Estimated by a model fitted to DFT

{"formula": "trigonal Ti2O (0001) on hexagonal Cr2AlC (0001)", "xc": "ML-estimated r2SCAN+rVV10", "work of separation [J/m²]": 5.86}
{"formula": "hcp Lu (10-10) on hexagonal WC (10-10)", "xc": "ML-estimated r2SCAN+rVV10", "work of separation [J/m²]": 4.36}